Estimated by a model fitted to DFT

crystal	theory	W$_{sep}$ [J/m^2]
CrB(111)/ThN(111) interface	surrogate r²SCAN+rVV10	3.87